A fitted model's guesses (not first-principles results).

ML-r2SCAN run on Y2O3 [R-3c], (11-20) surface finished: surface energy = 1.49 J m⁻²
ML-r²SCAN+rVV10 run on monoclinic USn₂F₈ [#12], (101̄) surface plane finished: surface energy = 0.31 J m⁻²
ML-r²SCAN+rVV10 run on rhombohedral Y₂Na₂SrBi₂ [#166], (0001) surface plane finished: surface energy = 0.36 J m⁻²
ML-r²SCAN+rVV10 run on Ga5Al3As8 [P-4], (100) surface finished: surface energy = 0.95 J m⁻²